Values estimated by a neural network for known or invented materials.

junction between K0.5Ag0.5NbO3 and NaSbO3 (substrate: K0.5Ag0.5NbO3(001)); an ML model of a dielectric-dependent hybrid+SOC (remark: this method failed a lab check); valence-band edge of K0.5Ag0.5NbO3 above that of NaSbO3: 0.94 eV
junction between BaTiO3 and BaTi0.25Ge0.75O3 (substrate: Sr0.5Pb0.5HfO3(001)); an ML model of a dielectric-dependent hybrid+SOC (remark: this method failed a lab check); valence-band edge of BaTiO3 above that of BaTi0.25Ge0.75O3: 0.14 eV
junction between NaNbO3 and SrHf0.75Sn0.25O3 (substrate: LaInO3(001)); an ML model of a dielectric-dependent hybrid+SOC (remark: this method failed a lab check); valence-band edge of NaNbO3 above that of SrHf0.75Sn0.25O3: 0.79 eV
junction between SrSnO3 and KTaO3 (substrate: AgSbO3(001)); an ML model of a dielectric-dependent hybrid+SOC (remark: this method failed a lab check); valence-band edge of SrSnO3 above that of KTaO3: -0.37 eV
junction between β-(Al0.375Ga0.625)2O3 and β-AlIn0.5Ga0.5O3 (substrate: β-In2O3(−201)); an ML model of a dielectric-dependent hybrid+SOC (remark: this method failed a lab check); valence-band edge of β-Al0.75Ga1.25O3 above that of β-AlIn0.5Ga0.5O3: -0.03 eV
junction between Y0.5Bi0.5Al0.75Sc0.25O3 and PbTiO3 (substrate: SrTiO3(001)); an ML model of a dielectric-dependent hybrid+SOC (remark: this method failed a lab check); valence-band edge of Y0.5Bi0.5Al0.75Sc0.25O3 above that of PbTiO3: -0.35 eV
junction between SrHfO3 and SrHf0.5Ti0.5O3 (substrate: CaZrO3(001)); an ML model of a dielectric-dependent hybrid+SOC (remark: this method failed a lab check); valence-band edge of SrHfO3 above that of SrHf0.5Ti0.5O3: -0.28 eV
β-AlGaO3/β-Al0.75Ga1.25O3 on β-InGaO3(010); an ML model of a dielectric-dependent hybrid+SOC (remark: this method failed a lab check); valence-band edge of β-AlGaO3 above that of β-Al0.75Ga1.25O3: -0.03 eV
junction between PbHfO3 and La0.5Bi0.5Lu0.5Y0.5O3 (substrate: Ba0.5Sr0.5HfO3(001)); an ML model of a dielectric-dependent hybrid+SOC (remark: this method failed a lab check); valence-band edge of PbHfO3 above that of La0.5Bi0.5Lu0.5Y0.5O3: -0.08 eV
junction between NaTa0.25Sb0.75O3 and NaNbO3 (substrate: LSAT(001)); an ML model of a dielectric-dependent hybrid+SOC (remark: this method failed a lab check); valence-band edge of NaTa0.25Sb0.75O3 above that of NaNbO3: -0.57 eV
junction between β-(Al0.625Ga0.375)2O3 and β-(Al0.75In0.25)2O3 (substrate: β-Al0.25In0.25Ga1.5O3(001)); an ML model of a dielectric-dependent hybrid+SOC (remark: this method failed a lab check); valence-band edge of β-Al1.25Ga0.75O3 above that of β-Al1.5In0.5O3: 0.09 eV
junction between Sr0.5Pb0.5HfO3 and BaSnO3 (substrate: Ba0.5Pb0.5HfO3(001)); an ML model of a dielectric-dependent hybrid+SOC (remark: this method failed a lab check); valence-band edge of Sr0.5Pb0.5HfO3 above that of BaSnO3: 1.19 eV
junction between β-(Al0.25Ga0.75)2O3 and β-AlIn0.5Ga0.5O3 (substrate: β-In0.25Ga1.75O3(010)); an ML model of a dielectric-dependent hybrid+SOC (remark: this method failed a lab check); valence-band edge of β-Al0.5Ga1.5O3 above that of β-AlIn0.5Ga0.5O3: 0.16 eV
junction between β-(Al0.75In0.25)2O3 and β-(Al0.625Ga0.375)2O3 (substrate: β-Al0.25Ga1.75O3(010)); an ML model of a dielectric-dependent hybrid+SOC (remark: this method failed a lab check); valence-band edge of β-Al1.5In0.5O3 above that of β-Al1.25Ga0.75O3: -0.18 eV
junction between β-(Al0.375Ga0.625)2O3 and β-Al0.75In0.25GaO3 (substrate: β-In0.5Ga1.5O3(001)); an ML model of a dielectric-dependent hybrid+SOC (remark: this method failed a lab check); valence-band edge of β-Al0.75Ga1.25O3 above that of β-Al0.75In0.25GaO3: 0.03 eV
junction between NaNbO3 and CaSnO3 (substrate: NaSbO3(001)); an ML model of a dielectric-dependent hybrid+SOC (remark: this method failed a lab check); valence-band edge of NaNbO3 above that of CaSnO3: 0.59 eV
CaSnO3/KTa0.75Nb0.25O3 on K0.5Na0.5NbO3(001); an ML model of a dielectric-dependent hybrid+SOC (remark: this method failed a lab check); valence-band edge of CaSnO3 above that of KTa0.75Nb0.25O3: -0.62 eV
junction between β-Ga2O3 and β-(In0.25Ga0.75)2O3 (substrate: β-Ga2O3(−201)); an ML model of a dielectric-dependent hybrid+SOC (remark: this method failed a lab check); valence-band edge of β-Ga2O3 above that of β-In0.5Ga1.5O3: -0.32 eV
junction between BiGaO3 and KNbO3 (substrate: SrTiO3(001)); an ML model of a dielectric-dependent hybrid+SOC (remark: this method failed a lab check); valence-band edge of BiGaO3 above that of KNbO3: 0.84 eV
junction between SrHfO3 and KTa0.5Nb0.5O3 (substrate: AgNbO3(001)); an ML model of a dielectric-dependent hybrid+SOC (remark: this method failed a lab check); valence-band edge of SrHfO3 above that of KTa0.5Nb0.5O3: -0.17 eV
junction between AgTaO3 and AgNbO3 (substrate: KNbO3(001)); an ML model of a dielectric-dependent hybrid+SOC (remark: this method failed a lab check); valence-band edge of AgTaO3 above that of AgNbO3: -0.25 eV
junction between β-Al0.5In0.25Ga1.25O3 and β-(Al0.25Ga0.75)2O3 (substrate: β-AlIn0.25Ga0.75O3(−201)); an ML model of a dielectric-dependent hybrid+SOC (remark: this method failed a lab check); valence-band edge of β-Al0.5In0.25Ga1.25O3 above that of β-Al0.5Ga1.5O3: 0.19 eV
β-Al0.75Ga1.25O3/β-Al1.5In0.25Ga0.25O3 on β-Al0.25In0.5Ga1.25O3(010); an ML model of a dielectric-dependent hybrid+SOC (remark: this method failed a lab check); valence-band edge of β-Al0.75Ga1.25O3 above that of β-Al1.5In0.25Ga0.25O3: 0.25 eV
junction between β-AlGaO3 and β-Al0.75In0.5Ga0.75O3 (substrate: β-Al0.25Ga1.75O3(−201)); an ML model of a dielectric-dependent hybrid+SOC (remark: this method failed a lab check); valence-band edge of β-AlGaO3 above that of β-Al0.75In0.5Ga0.75O3: -0.50 eV
K0.5Na0.5NbO3/LaScO3 on KTaO3(001); an ML model of a dielectric-dependent hybrid+SOC (remark: this method failed a lab check); valence-band edge of K0.5Na0.5NbO3 above that of LaScO3: 0.08 eV
junction between PbZr0.75Ti0.25O3 and BaSn0.25Ti0.75O3 (substrate: BaSn0.5Ti0.5O3(001)); an ML model of a dielectric-dependent hybrid+SOC (remark: this method failed a lab check); valence-band edge of PbZr0.75Ti0.25O3 above that of BaSn0.25Ti0.75O3: 0.87 eV
junction between PbZr0.75Ti0.25O3 and BaSn0.5Ti0.5O3 (substrate: SrTiO3(001)); an ML model of a dielectric-dependent hybrid+SOC (remark: this method failed a lab check); valence-band edge of PbZr0.75Ti0.25O3 above that of BaSn0.5Ti0.5O3: 1.34 eV
junction between β-(In0.125Ga0.875)2O3 and β-Al0.75In0.5Ga0.75O3 (substrate: β-AlGaO3(010)); an ML model of a dielectric-dependent hybrid+SOC (remark: this method failed a lab check); valence-band edge of β-In0.25Ga1.75O3 above that of β-Al0.75In0.5Ga0.75O3: -0.09 eV
junction between KTa0.25Nb0.75O3 and PbHfO3 (substrate: PrScO3(001)); an ML model of a dielectric-dependent hybrid+SOC (remark: this method failed a lab check); valence-band edge of KTa0.25Nb0.75O3 above that of PbHfO3: -0.70 eV
junction between Ba0.5Sr0.5TiO3 and Sr0.5Ca0.5Sn0.25Ti0.75O3 (substrate: SrTiO3(001)); an ML model of a dielectric-dependent hybrid+SOC (remark: this method failed a lab check); valence-band edge of Ba0.5Sr0.5TiO3 above that of Sr0.5Ca0.5Sn0.25Ti0.75O3: 0.47 eV
SrHfO3/La0.5Bi0.5GaO3 on SrTiO3(001); an ML model of a dielectric-dependent hybrid+SOC (remark: this method failed a lab check); valence-band edge of SrHfO3 above that of La0.5Bi0.5GaO3: -1.04 eV
junction between SrHfO3 and Ba0.5Ca0.5Hf0.25Ti0.75O3 (substrate: LaAl0.25In0.75O3(001)); an ML model of a dielectric-dependent hybrid+SOC (remark: this method failed a lab check); valence-band edge of SrHfO3 above that of Ba0.5Ca0.5Hf0.25Ti0.75O3: -0.60 eV